* Mn4MgO8 (R-3m, No. 166): ML-r²SCAN energy span of the magnon dispersion 57 meV
* ErNi2Ga2 (I4/mmm): ML-r²SCAN VLT (10 nm film) 38 %
* SnZrNiO6 (Pca21, No. 29): ML-r2SCAN+U bulk modulus B 191 GPa
* (01-1) AgMnP2O8 surface (P-1, No. 2), from the bulk band edges: ML-HSE06 conduction band minimum below the vacuum level 7.3 eV
* GaAuYb (Pnma, No. 62): ML-r²SCAN single-crystal elastic constant C13 59 GPa
* Ag2CaP4O12 (P4/nbm, No. 125): ML-r²SCAN estimated E_gap with SO coupling 3.2 eV
* Ga2Zn3La (C2/m, No. 12): ML-r²SCAN lightness in the CIE L*a*b* color space 82
* Ba2YTaO6 (R-3): ML-r²SCAN estimated E_g (direct) 4.2 eV